amorphous Mo<sub>0.59</sub>B<sub>0.25</sub>Al<sub>0.1</sub>W<sub>0.06</sub> by ML-r2SCAN (remark: a learned potential made the glass) -> formation energy E<sub>f</sub> 0.0 eV atom⁻¹
cubic Eu(SeCN)<sub>2</sub> (space group No. 198) by ML-r2SCAN (remark: without LO-TO splitting) -> top zone-centre optical mode 1978 cm-1
trigonal gallia (0001) surface (space group No. 147) by ML-r2SCAN+rVV10 -> surface energy 0.9 J/m²
trigonal PtSe<sub>2</sub> (0001)/hexagonal WC (10-10), lattice match 2 by ML-r2SCAN+rVV10 (remark: this method failed a lab check) -> work of separation 0.7 J/m²